According to ML-r2SCAN+U, As$_{2}$NiMnO$_{6}$ (C2/c) (remark: without LO-TO splitting) has a highest zone-center phonon frequency of 824 cm⁻¹.
According to ML-r2SCAN+rVV10, a neutral vacancy on the Ac sublattice in Ac$_{2}$LiRbS$_{4}$ (Cmcm) (Ac-rich chemical potentials) has a formation energy of 9.25 eV.
According to ML-r2SCAN and r2SCAN+rVV10, Al$_{2}$SrSe$_{2}$S$_{2}$ (Cccm) has a static dielectric constant of 8.3.
At the ML-r2SCAN+rVV10 level, bilayer MnAs2Te4 (remark: this method failed a lab check) shows a work of separation of 0.332 J/m².